Compound; Theory; Result
HgxCd1−xTe (x = 0.5625)–MgSe1−xTex (x = 0.75) heterointerface (substrate: MgSe0.5625Te0.4375(001)); ML-HSE06+SOC; estimated band gap Eg of MgSe0.25Te0.75 2.8 eV
Zn0.3125Cd0.5Mg0.1875Se–InxGa1−xP (x = 0.625) heterointerface (substrate: InP(001)); ML-HSE06+SOC; estimated band gap Eg of In0.625Ga0.375P 1.4 eV
InAs/Zn0.75Mg0.25Se0.1875Te0.8125 on ZnTe(001); ML-HSE06+SOC; estimated band gap Eg of Zn0.75Mg0.25Se0.1875Te0.8125 2.0 eV
In0.5625Al0.0625Ga0.375As–InxAl1−xP (x = 0.0625) heterointerface (substrate: GaAs(001)); ML-HSE06+SOC; estimated band gap Eg of In0.0625Al0.9375P 1.9 eV
InxAl1−xAs (x = 0.5625)–In0.8125Ga0.1875As0.75P0.25 heterointerface (substrate: GaAs(110)); ML-HSE06+SOC; estimated band gap Eg of In0.8125Ga0.1875As0.75P0.25 0.7 eV
In0.125Al0.875As0.5Sb0.5–GaAs1−xSbx (x = 0.8125) heterointerface (substrate: AlAs0.0625Sb0.9375(001)); ML-HSE06+SOC; estimated band gap Eg of GaAs0.1875Sb0.8125 0.35 eV
GaAs0.125P0.5625Sb0.3125–AlxGa1−xAs (x = 0.5) heterointerface (substrate: GaAs(001)); ML-HSE06+SOC; estimated band gap Eg of Al0.5Ga0.5As 2.0 eV
In0.1875Ga0.8125As0.6875Sb0.3125–Zn0.0625Mg0.9375S0.75Se0.25 heterointerface (substrate: Ge(110)); ML-HSE06+SOC; estimated band gap Eg of Zn0.0625Mg0.9375S0.75Se0.25 4.0 eV
InP/In0.125Al0.875As on In0.4375Al0.5625As(001); ML-HSE06+SOC; estimated band gap Eg of In0.125Al0.875As 1.8 eV
In0.375Ga0.625As0.75P0.25/Al0.5Ga0.5As0.8125Sb0.1875 on InP(110); ML-HSE06+SOC; estimated band gap Eg of Al0.5Ga0.5As0.8125Sb0.1875 1.2 eV
GaAs1−xSbx (x = 0.3125)–AlAs1−xSbx (x = 0.125) heterointerface (substrate: AlAs0.875Sb0.125(001)); ML-HSE06+SOC; estimated band gap Eg of AlAs0.875Sb0.125 1.7 eV
InP1−xSbx (x = 0.3125)–GaAs1−xSbx (x = 0.9375) heterointerface (substrate: InAs0.75P0.25(001)); ML-HSE06+SOC; estimated band gap Eg of GaAs0.0625Sb0.9375 0.59 eV
InxGa1−xAs (x = 0.3125)–In0.25Al0.1875Ga0.5625As heterointerface (substrate: MgTe(001)); ML-HSE06+SOC; estimated band gap Eg of In0.25Al0.1875Ga0.5625As 0.21 eV
MgS–Si1−xSnx (x = 0.09375) heterointerface (substrate: Ge(110)); ML-HSE06+SOC; estimated band gap Eg of Si0.90625Sn0.09375 0.9 eV
AlAs1−xPx (x = 0.75)–Si1−xGex (x = 0.875) heterointerface (substrate: Si(001)); ML-HSE06+SOC; estimated band gap Eg of Si0.125Ge0.875 0.58 eV
Sn–Si1−xGex (x = 0.53125) heterointerface (substrate: GaAs(110)); ML-HSE06+SOC; estimated band gap Eg of Si0.46875Ge0.53125 0.9 eV
CdS0.25Te0.75/CdS0.1875Se0.0625Te0.75 on MgTe(110); ML-HSE06+SOC; estimated band gap Eg of CdS0.1875Se0.0625Te0.75 1.1 eV
Al0.25Ga0.75As0.0625Sb0.9375–Ge heterointerface (substrate: GaAs(110)); ML-HSE06+SOC; estimated band gap Eg of Ge 0.7 eV
ZnSe–Sn heterointerface (substrate: Ge(001)); ML-HSE06+SOC; estimated band gap Eg of Sn 0.45 eV
InAs1−xSbx (x = 0.0625)–In0.25Ga0.75As0.75Sb0.25 heterointerface (substrate: InP(001)); ML-HSE06+SOC; estimated band gap Eg of In0.25Ga0.75As0.75Sb0.25 0.52 eV
InxGa1−xAs (x = 0.8125)–InxAl1−xP (x = 0.875) heterointerface (substrate: CdTe(001)); ML-HSE06+SOC; estimated band gap Eg of In0.875Al0.125P 0.41 eV
In0.625Al0.375As0.375Sb0.625–InxGa1−xSb (x = 0.4375) heterointerface (substrate: AlAs0.3125Sb0.6875(001)); ML-HSE06+SOC; estimated band gap Eg of In0.4375Ga0.5625Sb 0.34 eV
InxGa1−xAs (x = 0.875)–In0.4375Al0.5Ga0.0625As heterointerface (substrate: GaSb(001)); ML-HSE06+SOC; estimated band gap Eg of In0.4375Al0.5Ga0.0625As 0.9 eV
In0.6875Ga0.3125As0.125P0.875/Zn0.4375Cd0.1875Mg0.375S0.625Se0.375 on AlAs0.75P0.25(001); ML-HSE06+SOC; estimated band gap Eg of Zn0.4375Cd0.1875Mg0.375S0.625Se0.375 2.9 eV
In0.5Al0.1875Ga0.3125P–Ge heterointerface (substrate: GaAs(001)); ML-HSE06+SOC; estimated band gap Eg of Ge 0.7 eV
In0.0625Al0.0625Ga0.875Sb–InxAl1−xSb (x = 0.75) heterointerface (substrate: InP(001)); ML-HSE06+SOC; estimated band gap Eg of In0.75Al0.25Sb 0.45 eV
Hg0.3125Mg0.6875S/In0.625Ga0.375As0.4375Sb0.5625 on GaSb(001); ML-HSE06+SOC; estimated band gap Eg of In0.625Ga0.375As0.4375Sb0.5625 0.19 eV
In0.3125Al0.6875As0.6875Sb0.3125/InAs on InP(110); ML-HSE06+SOC; estimated band gap Eg of InAs 0.35 eV
GaAs1−xSbx (x = 0.3125)–HgxZn1−xSe (x = 0.3125) heterointerface (substrate: GaAs(001)); ML-HSE06+SOC; estimated band gap Eg of Hg0.3125Zn0.6875Se 1.3 eV
In0.0625Ga0.9375As0.125Sb0.875–In0.9375Al0.0625As0.9375Sb0.0625 heterointerface (substrate: InAs(001)); ML-HSE06+SOC; estimated band gap Eg of In0.9375Al0.0625As0.9375Sb0.0625 0.32 eV
MgS0.875Se0.125/In0.25Al0.75P on GaAs(001); ML-HSE06+SOC; estimated band gap Eg of In0.25Al0.75P 2.1 eV
Al0.8125Ga0.1875As0.9375P0.0625–AlAs1−xPx (x = 0.8125) heterointerface (substrate: In0.5625Al0.4375P(001)); ML-HSE06+SOC; estimated band gap Eg of AlAs0.1875P0.8125 1.8 eV